{"compound": "KBS4O14", "space_group": "Cc", "method": "ML-r²SCAN, of the electrons alone, at long wavelengths", "refractive index": 1.496}
{"compound": "rhombohedral CuAl2Cr3Se8", "space_group": "R3m, no. 160", "method": "ML-r²SCAN and PBEsol+U", "refractive index": 3.50}
{"compound": "rhombohedral AgSr3SbO6", "space_group": "R-3c, no. 167", "method": "ML-HSE06 hybrid DFT", "refractive index": 1.90}
{"compound": "TiGe2O6", "space_group": "Fm-3m", "method": "ML-r²SCAN and r²SCAN+rVV10", "refractive index": 2.14}